crystal	symmetry	system	method	surface energy per unit area [J/m²]
BeCd2Hg3Se6	Pna2_1	(010) face	ML-DFT-r2SCAN	0.2